A fitted model's guesses for possibly hypothetical materials (not simulated directly).

C₂₈H₂₆Ir₄NiO₄ (P1̄) was studied in ML-r2SCAN + SOC, where its valence spin splitting equals 0.0 meV. Rh3PdB2 (C2/m) was studied in ML-r²SCAN, where its reflectance (450 nm) equals 50 %.